Task: estimate the ML-r²SCAN with HSE06's shift result for amorphous Si₀.₀₇Te₀.₆₈Se₀.₂₅ (remark: a learned potential made the glass; this method failed a lab check).
Answer: estimated Tauc gap 0.7 eV

Task: estimate the ML-hybrid DFT (HSE06) result for Bi1 F3 H4 Mg3 O5 in P1, #1.
Answer: estimated band-gap energy 5.0 eV

Q: What does ML-r²SCAN+rVV10 give for monolayer MoS2 on PtTe2?
A: The ideal work of separation (unrelaxed) is 0.3 J/m^2.

Task: estimate the ML-r²SCAN+rVV10 result for monolayer α-In₂Se₃ (octahedral In down) contacted by Mg(101̄0).
Answer: ideal work of separation (unrelaxed) 2.4 J/m^2

Task: estimate the ML-DFT (r2SCAN) result for K3CuSnSi3 in Pmn21.
Answer: E_f -0.1 eV/atom

Task: estimate the ML-r²SCAN+rVV10 result for KNaTa2O6 in R3.
Answer: estimated band-gap energy 3.1 eV

Q: What does ML-r²SCAN with HSE06 band edges give for an Oᵢ center in Al2 Na2 O7 Sr2 in P3, #143 (at the chemical potential limit most favorable to the defect) (remark: further charges may be stable)?
A: The defect formation energy at mid-gap is 1.1 eV.

Task: estimate the ML-DFT (r2SCAN) result for YPt₂ in contact with β-Ga₂O₃(100).
Answer: interface energy per unit area -1.6 J/m^2